Output of a DFT surrogate for known or invented materials (not simulated directly)

amorphous Si52Ba35Zr13 oxynitride with 16% N by ML-r2SCAN with HSE06's shift (remark: a learned potential made the glass; this method failed a lab check) -> predicted Tauc gap 4.54 eV
YGeTe4 [Cmc2_1], (010) slab by ML-r²SCAN -> work function 5.17 eV
RuSb4 [C2/m] by ML-r²SCAN -> shear modulus 54 GPa
ZnSb2 [P4_32_12], antimony vacancy (V_Sb) by ML-r2SCAN+rVV10 with HSE06 band edges (remark: further charges may be stable) -> transition level above valence band (+1/0) 0.35 eV
interface of Al0.3125Ga0.6875As0.9375Sb0.0625 with InGaAs (In fraction 0.3125), strained to AlAs (001) by ML-HSE06+SOC (remark: this method failed a lab check) -> electron barrier from the first layer into the second -0.52 eV
tetragonal Pt2Si (100)/rhombohedral KSmS2 (10-14) contact by ML-r2SCAN+rVV10 with HSE06 band edges (remark: this method failed a lab check; 4f levels left out) -> electron barrier 1.04 eV
Zr6ReBi2 [P-62m], (21-31) slab by ML-r²SCAN -> work function 3.58 eV
largely disordered Lu3Nb on amorphous SiO2 by ML-r²SCAN (remark: a learned potential made the glass) -> unrelaxed work of separation 4.08 J/m²
ordered Ba2.25Ca0.75Mo0.875W0.125N4 [Pc], (010) slab by ML-r²SCAN -> ionization potential 2.39 eV
interface of PbHfO3 with BaTi0.25Ge0.75O3, strained to SrZrO3 (001) by an ML model of a dielectric-dependent hybrid+SOC (remark: this method failed a lab check) -> hole barrier from the first layer into the second 0.58 eV
BaCaSiO4 [Cm] by ML-r²SCAN -> hole mass 3.9 m_e
CoPd2Si6 [P-3m1], (0001) slab by an ML model of the study of adsorption in HSE06 (starting from r2SCAN's structures) -> adsorption energy of S by HSE06 -0.12 eV